{"formula": "Al₀.₈₇₅Ga₀.₁₂₅N–In₀.₁₈₇₅Al₀.₈₁₂₅N heterointerface on ZnO(101̄0)", "xc": "ML-HSE06 with spin–orbit coupling", "remark": "this method failed a lab check", "CBO (second layer relative to the first layer) [eV]": -0.65}